Surrogate-model predictions

ML-HSE06 predicts that B on Hf's site next to interstitial Cu in monoclinic HfO2 (remark: shallow levels aren't counted) has a ε(+2/+1) − E_V of 0.88 eV.

ML-HSE06 gives substitutional As on the Ge sublattice paired with interstitial Co in SiGe, ordered as zinc blende (the real alloy is random) (remark: shallow levels aren't counted) a position of the +2/+1 level above the VBM of 0.61 eV.

surrogate HSE06 gives the Nb_Ti substitutional defect paired with the Be-on-Ti substitution at nearest-neighbour distance in rutile TiO2 (remark: shallow levels aren't counted) a +2/+1 level, VBM-referenced of 0.31 eV.

estimated HSE06 predicts that a complex of substitutional Ba on the Al sublattice and a Co_i interstitial in wurtzite AlN (remark: shallow levels aren't counted) has a location of ε(0/-1) above the valence band edge of 5.06 eV.

ML-HSE06 gives a Ga atom occupying a Si site paired with substitutional O on the N sublattice in β-Si3N4 (remark: shallow levels aren't counted) a E(0/-2) − E_VBM of 4.66 eV.

ML-estimated HSE06 predicts that the nearest-neighbour configuration of S on the N sublattice and O occupying one N site in orthorhombic Si2N2O (remark: shallow levels aren't counted) has a transition level above valence band (+2/0) of 3.46 eV.

surrogate HSE06 gives a single Cl atom replacing Si adjacent to Cl at an interstitial site in 3C-SiC (space group F-43m) (remark: shallow levels aren't counted) a transition level above valence band (+2/+1) of 1.41 eV.

ML-estimated HSE06 predicts that Li substituting for Al next to interstitial Co in alpha-Al2O3 (remark: shallow levels aren't counted) has a transition level above valence band (+3/+2) of 0.35 eV.

ML-HSE06 gives Mn on Ga's site next to Ta on Ga's site in wurtzite GaN (remark: shallow levels aren't counted) a position of the +2/+1 level above the VBM of 0.73 eV.

ML-estimated HSE06 gives a nearest-neighbor pair of a missing S atom and Mn at a W site in 2H-WS2 (remark: shallow levels aren't counted) a +1/0 thermodynamic level (from VBM) of 0.12 eV.

surrogate HSE06 predicts that Br on O's site next to Ga on Si's site in α-quartz SiO2 (remark: shallow levels aren't counted) has a +1/0 level, VBM-referenced of 0.72 eV.

ML-HSE06 gives a complex of substitutional Al on the Cd sublattice and a W_Cd substitution in zinc-blende CdTe (space group F-43m) (remark: shallow levels aren't counted) a +3/+2 level, VBM-referenced of 0.4 eV.